{"compound": "bilayer SnTe2", "method": "ML-r2SCAN+rVV10", "remark": "this method failed a lab check", "work of separation [J/m²]": 0.323}
{"compound": "junction between InAs1−xPx (x = 0.25) and In0.625Ga0.375As0.6875Sb0.3125 on a (001) Al0.4375Ga0.5625Sb substrate", "method": "ML-HSE06 + spin-orbit coupling", "remark": "this method failed a lab check", "electron barrier from the first layer into the second [eV]": 0.05}
{"compound": "NiSi/CdS(10-10) stack", "method": "ML-r²SCAN", "interface energy [J/m²]": 1.43}
{"compound": "a-H40Mo39Ti21", "method": "ML-r²SCAN", "remark": "a learned potential made the glass; the modulus is about 15% above a fully relaxed glass's", "Young's modulus [GPa]": 151}
{"compound": "Mg1 Mn4 O24 Ta4 V4", "space_group": "P1", "method": "ML-r2SCAN+U", "hole mass [m_e]": 12.8}
{"compound": "Ia-3 Gd2O3(110) covered by I41/a CaZnF4(112)", "method": "ML-r2SCAN+rVV10", "remark": "this method failed a lab check", "work of separation [J/m²]": 1.72}
{"compound": "I41/a NbO2(100) covered by P213 RhSi(111)", "method": "ML-r2SCAN+rVV10", "remark": "this method failed a lab check", "work of separation [J/m²]": 1.67}
{"compound": "ZrGa2 on InAlP2(001)", "method": "ML-r²SCAN", "interface energy [J/m²]": 0.35}
{"compound": "K(110)/ilmenite-structured MgTiO3(0001)", "method": "ML-r2SCAN+rVV10 with HSE06 band edges", "electron barrier [eV]": 0.61}
{"compound": "BaSrPtGa", "space_group": "R3m", "method": "ML-r²SCAN", "shear modulus [GPa]": 5.6}
{"compound": "LaNi9Zn3", "space_group": "C2/m", "method": "ML-r²SCAN", "predicted band gap [eV]": 0.00}
{"compound": "body-centered cubic ruthenium metal", "system": "single titanium impurity atom", "method": "ML-r²SCAN", "heat of solution from its element [eV]": -1.68}
{"compound": "S2 Sb1", "space_group": "C2/m", "system": "rhodium substitutional on antimony", "method": "an ML model of the study of a defect (r2SCAN+rVV10, against HSE06's band edges)", "remark": "further charges may be stable", "defect's formation energy in mid-gap, under the growth that favours it [eV]": 1.24}
{"compound": "CoPt/amorphous ZrO2", "method": "ML-r²SCAN", "remark": "a learned potential made the glass", "unrelaxed work of separation [J/m²]": 1.76}
{"compound": "junction between Si1−xGex (x = 0.65625) and MgS on a (001) Ge substrate", "method": "ML-HSE06 + spin-orbit coupling", "remark": "this method failed a lab check", "electron barrier from the first layer into the second [eV]": 0.50}
{"compound": "Pm-3m PrHg(100) contact on R-3m B6P(10-11)", "method": "ML-r2SCAN+rVV10 with HSE06 band edges", "remark": "this method failed a lab check; 4f levels left out", "electron barrier [eV]": 1.27}
{"compound": "MgCd intermetallic", "space_group": "Pm-3m", "system": "(211) facet", "method": "ML-r²SCAN", "surface energy [J/m2]": 0.72}
{"compound": "In1 P1 Te2 Zn2", "space_group": "Imm2", "system": "at 300 kelvin", "method": "ML-r2SCAN+rVV10", "isotopically pure lattice thermal conductivity [W/(m K)]": 11.7}
{"compound": "nickel", "system": "single scandium impurity atom", "method": "ML-r²SCAN", "heat of solution from its element [eV]": -0.78}
{"compound": "Sr5Ca6Mg4As5P5", "space_group": "Cmc21", "system": "at 300 K", "method": "ML-r²SCAN", "isotopically pure lattice thermal conductivity [W/(m K)]": 1.97}
{"compound": "Sr3Au2In2 intermetallic", "space_group": "Pbcm", "system": "neutral gold-site vacancy, Au-rich limit", "method": "ML-r²SCAN", "formation energy [eV]": 1.61}
{"compound": "TaRu4Al3 intermetallic", "space_group": "Im-3m", "method": "ML-r²SCAN", "plasma frequency [eV]": 4.98}
{"compound": "W3NiB3 (tungsten nickel boride)", "space_group": "Cmcm", "system": "(130) facet", "method": "an ML model of the study of adsorption in HSE06 (starting from r2SCAN's structures)", "adsorption energy of OH by HSE06 [eV]": -1.13}
{"compound": "B4 Na2 O13 Si2 Zn2", "space_group": "Ama2", "method": "ML-r2SCAN+rVV10", "shear modulus [GPa]": 49}
{"compound": "a-Se44Ge34Te22", "method": "ML-r2SCAN+rVV10", "remark": "a learned potential made the glass", "Young's modulus [GPa]": 19.0}
{"compound": "zinc gallium selenide", "space_group": "I-4", "system": "zinc-site vacancy", "method": "ML-r2SCAN+rVV10 with HSE06 band edges", "remark": "further charges may be stable", "transition level above valence band (0/-1) [eV]": 0.64}
{"compound": "Sr2ScGa7Au3", "space_group": "P-1", "method": "ML-r2SCAN, from the Fermi surface", "mean plasma frequency [eV]": 3.73}
{"compound": "O25 P1 Ta9", "space_group": "I-4", "method": "ML-r²SCAN", "electronic permittivity": 4.53}
{"compound": "P63/mmc Cd(0001) contact on Fm-3m BaF2(110)", "method": "ML-r2SCAN+rVV10 with HSE06 band edges", "remark": "this method failed a lab check", "electron barrier [eV]": 3.14}
{"compound": "Cs5Ba intermetallic", "space_group": "Cmmm", "system": "one cesium and one barium atom with their lattice sites swapped, charge: 0", "method": "ML-r²SCAN", "energy to exchange two nearby atoms [eV]": -0.07}
{"compound": "V3Pd/AlN(0001) stack", "method": "ML-r²SCAN", "interface energy [J/m²]": 2.26}
{"compound": "As1 Cr1 O6 Tl1(11-1) slab", "space_group": "C2", "method": "ML-r²SCAN", "ionization energy [eV]": 6.78}